Estimates, from a fitted model

For each compound: ML-estimated volume resistivity [microhm-centimetres]; ML-estimated bulk modulus [GPa]; ML-estimated formation enthalpy [eV/atom]; ML-estimated modulus of rigidity [GPa]; ML-estimated atomic volume [Å³ per atom]
CGdNi3 = 110, 148, -0.37, 61, 12.70
Na(NiSe)2 = 220, 47.5, -0.56, 19.8, 18.24
ErNi2Ge2C = 60, 140, -0.48, 62, 14.00
H3Nb = 36, 130, -0.08, 51, 7.06
Nb0.6Ba0.4P (I41md) = 130, 88, -1.07, 54, 21.9
Al2Sb = 18, 58, -0.06, 23.2, 22.3
Nb7Fe3Co8 = 68, 218, -0.18, 84, 13.39
Li3LuHgBiRh = 45, 60, -0.56, 26.7, 18.90
YbMn2AgGe3 = 130, 85, -0.33, 45.9, 17.73
MgSi2Tm2 = 49, 85, -0.74, 66, 20.8
CaY2 = 40, 31.3, -0.02, 15.9, 36.7
Y4FeP5 = 200, 92, -1.43, 55, 20.3
NbNiSn5 = 55, 89, -0.19, 44.0, 21.5
ordered Ba0.5Ca0.5 = 26, 12.2, -0.05, 6.7, 53.1
EuIn5B2 = 74, 64, -0.21, 30.4, 20.8
BaFeNiP2 (I4/mmm) = 65, 76, -0.85, 48.8, 18.59